In0.125Al0.25Ga0.625As0.5625Sb0.4375/InP on InP(001) was studied in ML-HSE06 + spin-orbit coupling, where its predicted band gap Eg of In₀.₁₂₅Al₀.₂₅Ga₀.₆₂₅As₀.₅₆₂₅Sb₀.₄₃₇₅ equals 0.98 eV. Within ML-HSE06 + spin-orbit coupling, the CdTe/HgₓMg₁₋ₓTe (x = 0.625) heterojunction, strained to CdTe (110) is found to have a predicted band gap Eg of CdTe of 1.26 eV. Within ML-HSE06 + spin-orbit coupling, the Ge/Al₀.₁₈₇₅Ga₀.₈₁₂₅As₀.₃₇₅P₀.₆₂₅ heterojunction, strained to Sn (110) is found to have a predicted band gap Eg of Ge of 0.075 eV. the AlAs₁₋ₓPₓ (x = 0.6875)/In₀.₅₆₂₅Al₀.₁₈₇₅Ga₀.₂₅As heterojunction, strained to GaAs (001) was studied in ML-HSE06 + spin-orbit coupling, where its predicted band gap Eg of AlAs₀.₃₁₂₅P₀.₆₈₇₅ equals 1.86 eV. Within ML-HSE06 + spin-orbit coupling, the InₓGa₁₋ₓSb (x = 0.1875)/InAs heterojunction, strained to GaSb (001) is found to have a predicted band gap Eg of In₀.₁₈₇₅Ga₀.₈₁₂₅Sb of 0.429 eV. Zn0.4375Cd0.5625Se/Cd0.3125Mg0.6875S0.625Se0.375 on GaAs(001) was studied in ML-HSE06 + spin-orbit coupling, where its predicted band gap Eg of Zn₀.₄₃₇₅Cd₀.₅₆₂₅Se equals 1.63 eV. Within ML-HSE06 + spin-orbit coupling, Al0.125Ga0.875As/AlAs0.5625Sb0.4375 on GaAs(001) is found to have a predicted band gap Eg of Al₀.₁₂₅Ga₀.₈₇₅As of 1.43 eV. the InₓGa₁₋ₓP (x = 0.4375)/Al₀.₂₅Ga₀.₇₅As₀.₅Sb₀.₅ heterojunction, strained to AlAs₀.₆₈₇₅Sb₀.₃₁₂₅ (001) was studied in ML-HSE06 + spin-orbit coupling, where its predicted band gap Eg of In₀.₄₃₇₅Ga₀.₅₆₂₅P equals 1.49 eV. the In₀.₅₆₂₅Al₀.₁₈₇₅Ga₀.₂₅As/AlP₁₋ₓSbₓ (x = 0.125) heterojunction, strained to GaAs₀.₉₃₇₅P₀.₀₆₂₅ (110) was studied in ML-HSE06 + spin-orbit coupling, where its predicted band gap Eg of In₀.₅₆₂₅Al₀.₁₈₇₅Ga₀.₂₅As equals 0.90 eV. Within ML-HSE06 + spin-orbit coupling, the Al₀.₇₅Ga₀.₂₅As₀.₀₆₂₅Sb₀.₉₃₇₅/InAs heterojunction, strained to InAs (110) is found to have a predicted band gap Eg of Al₀.₇₅Ga₀.₂₅As₀.₀₆₂₅Sb₀.₉₃₇₅ of 1.34 eV. Within ML-HSE06 + spin-orbit coupling, the AlAs₁₋ₓPₓ (x = 0.3125)/AlAs heterojunction, strained to GaAs₀.₅P₀.₅ (001) is found to have a predicted band gap Eg of AlAs₀.₆₈₇₅P₀.₃₁₂₅ of 1.93 eV. the AlₓGa₁₋ₓAs (x = 0.75)/Si₁₋ₓGeₓ (x = 0.3125) heterojunction, strained to Si (001) was studied in ML-HSE06 + spin-orbit coupling, where its predicted band gap Eg of Al₀.₇₅Ga₀.₂₅As equals 1.40 eV.